# Neural-network predictions

According to ML-DFT (r2SCAN), WHf4Al (F-43m) has a N(EF) with SOC of 0.80 per eV per atom.
According to ML-DFT (r2SCAN), Sr2MgGeWSO7 (C2/c) has a vibrational Helmholtz free energy at 1000 K of -250 meV per atom.
According to ML-DFT (r2SCAN), NdBi2O4I (P4/mmm) has a vibrational Helmholtz free energy at 1000 K of -346 meV per atom.
According to ML-DFT (r2SCAN), Ni6Nb5Zn (Immm) has a lowest bare plasma energy over all polarisations of 3.12 eV.